# Estimates from a network trained on simulations for known or invented materials

ML-r2SCAN meta-GGA predicts that a (110)-oriented surface of Na$_{2}$RaNb$_{2}$O$_{7}$ (#139) has an ionization potential of 5.88 eV.

ML-r2SCAN+rVV10 predicts that a (001)-oriented surface of Cd$_{2}$HfSn$_{2}$Se$_{8}$ (#12) has an ionization potential of 5.94 eV.

ML-r2SCAN meta-GGA gives a (100)-oriented surface of YGeSbO$_{5}$ (#61) an ionization potential of 6.22 eV.

ML-r2SCAN+U predicts that a (110)-oriented surface of K$_{2}$CoSiO$_{4}$ (#29) has an ionization potential of 3.07 eV.